Surrogate-model predictions for possibly hypothetical materials

Calculations on C4H6O6 (P-1, No. 2) with ML-r2SCAN+rVV10 yield a hole eff. mass of 7 m₀. Calculations on Na2TaWBi6 (R-3) with ML-r²SCAN yield a compression modulus of 36 GPa. With ML-r²SCAN, we obtain for Gd2SiH2 (R3m, No. 160) a rigidity modulus of 48 GPa. Calculations on a Ba3SnO (100) contact to Lu2WO6 (100) with ML-r2SCAN+rVV10 with HSE06 band edges (remark: this method failed a lab check) yield a φBn of 0.5 eV. With ML-r2SCAN+rVV10, we obtain for Y2BaTe4 (Cmm2, No. 35) a rigidity modulus of 21 GPa. Calculations on the interface of SiSn (Sn fraction 0.125) with In0.0625Al0.125Ga0.8125As on a (001) InP substrate with ML-HSE06 with spin–orbit coupling (remark: this method failed a lab check) yield a barrier height for electrons going from Si0.875Sn0.125 to In0.0625Al0.125Ga0.8125As of 0.2 eV. With ML-r2SCAN on a learned potential's paths, we obtain for V_Pd migration in RhPdAgO4 (Imma, No. 74) (ion charge: 2, path: the easiest) a migration energy of 1.2 eV. With ML-r2SCAN+rVV10, quasi-harmonic to first order, we obtain for Sn2ZrCu2S5 (C2/m, No. 12) an αV/3 at 300 K (r2SCAN) of 17 ppm/°C. With ML-r2SCAN+rVV10 with HSE06 band edges, we obtain for a RbNdSe2 (0001)/Cu2HgSiTe4 (001) heterostructure (remark: 4f levels left out) a barrier height for holes going from RbNdSe2 to Cu2HgSiTe4 of 0.5 eV. With an ML model of the study of a defect (r2SCAN+rVV10, against HSE06's band edges), we obtain for the B interstitial in Cd3MgTe4 (P-43m, No. 215) (remark: further charges may be stable) an energy of formation of the defect with the Fermi energy at the gap centre, in the growth limit that favours it of 4.4 eV. Calculations on a Se vacancy in In7Se10 (R32, No. 155) with ML-r2SCAN+rVV10 with HSE06 band edges (remark: further charges may be stable) yield a (0/−) defect level above the top of the valence band of 1.6 eV. Calculations on a-Ga0.8Si0.2O1.16N0.29 deposited on ML MoS2 with ML-r2SCAN with hybrid band edges (remark: a learned potential made the glass; this method failed a lab check) yield a barrier height for electrons going from MoS2 to Ga0.8Si0.2O1.16N0.29 of 0.6 eV.